1. P63/mcm Ti5Si3(0001) on R3m InSe(0001): ML-r²SCAN+rVV10 (remark: this method failed a lab check) work of separation 2.07 J/m²
2. Ca$_{2}$SiO$_{4}$(100) on top of Ge$_{2}$As$_{2}$Te$_{5}$(0001): ML-r²SCAN+rVV10 (remark: this method failed a lab check) work of separation 0.33 J/m²
3. R-3m RbDyS2(10-14) on F-43m BeTe(100), fit 2: ML-r²SCAN+rVV10 (remark: this method failed a lab check) work of separation 0.88 J/m²
4. V$_{3}$Ge(100) on top of ZnCr$_{2}$O$_{4}$(100): ML-r²SCAN+rVV10 (remark: this method failed a lab check) work of separation 3.83 J/m²